Estimates from a network trained on simulations for possibly hypothetical materials (not simulated directly).

amorphous ZrAlBOx (Zr:Al:B = 62:33:5) by ML-r2SCAN (remark: a learned potential made the glass) → static relative permittivity 17.9
(12-3) Ba2Ca3Ti3ZnTe12 surface (space group P2, #3), from the bulk band edges by ML-r²SCAN+rVV10 → IP 4.91 eV
NaN (space group Pnma, #62), nitrogen vacancy (V(N)) diffusion, ion charge: 3, path: the easiest by ML-r²SCAN on a learned potential's paths → diffusion barrier 1.19 eV
single-layer tin disulfide/tantalum (110) by ML-r²SCAN+rVV10 → energy per unit area to separate the interface into unrelaxed slabs 8.39 J/m²
(010) ZrGe8Ti3Se24 surface (space group C2, #5) by ML-r²SCAN+rVV10 → IP 5.80 eV
Cr2TiO8 (space group C2/m, #12) by ML-HSE06, on the structure from r²SCAN+rVV10 → ε∞ (HSE06) 4.90
(0001) Y3Pt3Al2 surface (space group P63/mcm, #193) by ML-r2SCAN → work function 3.47 eV
(10-1) LaBiSnS5 surface (space group P21/m, #11) by ML-r²SCAN+rVV10 → IP 5.87 eV
P213 RuSi(110) on P63mc ZnS(0001)B [4H polytype], fit 3 by ML-r²SCAN+rVV10 with HSE06 band edges → band offset VBM(RuSi) − VBM(ZnS) 1.72 eV
C6H16CdN2O11 (space group C2/c, #15) by ML-r2SCAN → enthalpy of formation -0.81 eV/atom
amorphous SiO2/HfO2 with an oxide layer of 50% Rb and 50% Sr, at 10.9×10¹⁴ cations/cm² by ML-r2SCAN (remark: a learned potential made the glass; this method failed a lab check; the HfO2 is largely crystalline) → shift in threshold voltage -1.766 V
Ni5Fe4O12 (space group P-1, #2) by ML-r²SCAN+U → K0 184 GPa